# Output of a DFT surrogate for known or invented materials

ML-DFT (r2SCAN) run on CaBi2Se2O11 (space group P-1) finished: bulk/shear modulus ratio = 2.00
ML-r2SCAN+rVV10 run on Al(111) on Si-ended W5Si3(110) (W5Si3 structure) (remark: this method failed a lab check) finished: work of adhesion Wad (at most 2γ_metal) = 2.04 J/m2
ML-hybrid DFT (HSE06) run on Rb6AlSb3 (space group P21/m) finished: predicted SOC-corrected minimum direct gap = 1.08 eV
ML-r2SCAN+rVV10 run on Sr2InAlSe5 (space group Cmc21) finished: first moment of the normalized phonon density of states = 143 1/cm
ML-DFT (r2SCAN) run on Ag6AuBi (space group P-6m2) finished: elastic stiffness constant C44 = 19.6 GPa
ML-r2SCAN+rVV10 shifted to the HSE06 gap run on BaAs2Se4 (space group C2/m) finished: long-wavelength birefringence = 0.57
ML-r2SCAN+rVV10 run on NiSi (111) (Pnma) covered by Au (111) (Fm-3m) finished: shortest interfacial contact distance = 2.38 Å
ML-r2SCAN+rVV10 run on HfNiTe5 (space group Cmcm) finished: compressional wave velocity = 2.71 km/s
ML-r2SCAN+rVV10 run on Sc5As4Te (space group Immm) finished: elastic anisotropy (universal index) = 0.42
ML-DFT (r2SCAN) run on LiZrIrGa (space group F-43m) finished: ρ_calc = 9.8 g/cm^3
ML-DFT (r2SCAN) run on La2ErB2Ir3Pd2Rh4 (space group I4/mmm) finished: resistivity–mean free path product (ρλ) = 15.7 ×10⁻¹⁶ Ω m²
ML-r2SCAN+rVV10 shifted to the HSE06 gap run on Cu2Zn3S4 (space group P21) finished: E_onset (direct absorption, α = 10/μm) = 3.55 eV
ML-DFT (r2SCAN) run on ordered Y2Ni3As0.5P0.5 (space group P4/mmm) finished: elastic stiffness constant C33 = 162 GPa
ML-hybrid DFT (HSE06) run on YOF (space group P4/nmm) finished: optical index n = 1.77
ML-DFT (r2SCAN) run on Nb2W3Mo4 (space group I4/mmm) finished: bulk modulus under hydrostatic loading = 268 GPa
ML-DFT (r2SCAN) run on HoBi2O4I (space group P4/mmm) finished: mh* (ab plane) = 0.53 m0